At the ML-r²SCAN level, Al1 Ni1 Rh1 (P222_1, orthorhombic) shows a plasma frequency of 3.11 eV. At the ML-r²SCAN level, Co8 Ge16 Mg1 V8 Y7 (I-4m2, tetragonal) shows a plasma frequency of 1.35 eV. At the ML model of the bands' velocities (r2SCAN, with PBEsol's spin-orbit correction) level, Sc5InSe4 (Immm) shows a plasma energy in r2SCAN of 3.64 eV. At the ML-r²SCAN level, C1 Fe2 Mg1 Ru1 (P4/mmm, tetragonal) shows a plasma frequency of 2.11 eV. At the ML-r²SCAN level, Ge4 La2 Mg1 Rh3 (P-4m2, tetragonal) shows a plasma frequency of 3.98 eV. According to ML-r²SCAN, Ir1 Li1 Rh1 (P2_1/m, monoclinic) has a plasma frequency of 5.80 eV. According to ML-r²SCAN, Au2 Hf2 N3 Ta1 Y4 (P4/mmm, tetragonal) has a plasma frequency of 3.36 eV. According to ML-r2SCAN+rVV10, Ba4 Bi5 Sn2 (I4/mmm, tetragonal) has a plasma frequency of 3.48 eV. According to ML-r²SCAN, ZrNi6Al (P4/mmm) has a plasma frequency of 2.93 eV. At the ML-r²SCAN level, Bi3 Cu1 Tb5 (P6_3/mcm, hexagonal) shows a plasma frequency of 2.44 eV. At the ML-r²SCAN level, Cr1 Mn3 Ta2 (I4/mmm, tetragonal) shows a plasma frequency of 3.72 eV. At the ML-r²SCAN level, B2 Ge1 Pd5 Se2 (P4/mbm, tetragonal) shows a plasma frequency of 3.54 eV. According to ML-r²SCAN, Al5 Mo1 Zn6 (Immm, orthorhombic) has a plasma frequency of 4.07 eV. At the ML-r²SCAN level, PdCrSe3 (P21/m) shows a plasma frequency of 1.96 eV. At the ML-r²SCAN level, Zr6Al6CrCo8Ni9 (P3m1) shows a plasma frequency of 1.96 eV. According to ML-r²SCAN, N18 Sc7 Ta1 Ti9 (R3c, rhombohedral) has a plasma frequency of 4.30 eV. According to ML-r²SCAN, F1 Nb2 Si2 (I4/mmm, tetragonal) has a plasma frequency of 4.12 eV. According to ML-r²SCAN, Sr4RhGa12 (Im-3m) has a plasma frequency of 4.36 eV. According to ML-r²SCAN, TaMnIrZn (I-4m2) has a plasma frequency of 1.79 eV. At the ML-r²SCAN level, Ag1 Al3 Ti2 (R-3m, rhombohedral) shows a plasma frequency of 3.23 eV. According to ML-r²SCAN, Pd3 Rh1 Sb8 (P2/m, monoclinic) has a plasma frequency of 3.74 eV. According to ML-r²SCAN, Co2 La4 Y3 (P2/m, monoclinic) has a plasma frequency of 1.94 eV. At the ML-r²SCAN level, Cu2 Mo1 Ni12 Ti1 (P-3m1, trigonal) shows a plasma frequency of 2.60 eV. According to ML-r²SCAN, Ni1 Pb2 (P4/mmm, tetragonal) has a plasma frequency of 5.34 eV. According to ML-r²SCAN, Ag1 Rh2 Sr5 (I4/mcm, tetragonal) has a plasma frequency of 2.17 eV. According to ML-r²SCAN, CaRu2SnIr (Cmcm) has a plasma frequency of 3.30 eV. According to ML-r²SCAN, Al5 In12 Zn2 (C2/m, monoclinic) has a plasma frequency of 5.93 eV. At the ML-r²SCAN level, Al5 Nb1 Ru6 (Immm, orthorhombic) shows a plasma frequency of 4.85 eV. According to ML-r²SCAN, Lu1 Pd2 Si2 (I4/mmm, tetragonal) has a plasma frequency of 5.58 eV. According to ML-r²SCAN, C2 Hf3 Tl1 (P6_3/mmc, hexagonal) has a plasma frequency of 3.88 eV. At the ML-r²SCAN level, Cu4 Li3 Se12 Ti6 (R-3c, rhombohedral) shows a plasma frequency of 1.04 eV. At the ML-r²SCAN level, Ag2 La2 Ni2 Zn5 (Cm, monoclinic) shows a plasma frequency of 3.62 eV.